Estimates, from a fitted model

Each compound, then its ML-estimated fundamental gap [eV]
BiTlSO, 1.05
CaFeO₅As, 2.36
Bi₂Te₀.₆₅Se₂.₃₅, 0.27
MgSrSbF, 1.59
LaBa₂AlS₅, 3.57
Ti₂V₂H₄O₁₁, 2.82
Cu₃Sb₆S₁₀I, 1.31
Mn₀.₁₅TePb₀.₈₅, 0.44